According to ML-r2SCAN, GaIr₃Ni [Cmcm, No. 63] has a free-carrier plasma frequency of 3.5 eV.
According to ML-r2SCAN+rVV10, Fm-3m Cu(111) on P-3m1 Ti2O(0001) (remark: this method failed a lab check) has a work of separation per unit area of 4.2 J/m².